Estimates, from a fitted model

# ML-estimated melting point [kelvins]; ML-estimated atomic volume [Å³]; ML-estimated Debye θ [kelvin]; ML-estimated formation enthalpy [eV atom⁻¹]; ML-estimated Young's modulus [GPa]
PdCl4 | 390 24 166 -0.41 21
Na2BaGe2O6 | 1300 15.1 350 -2.29 75
Rh4AgLu | 1800 16.2 288 -0.34 180
SiNbGa | 1800 15.4 464 -0.52 240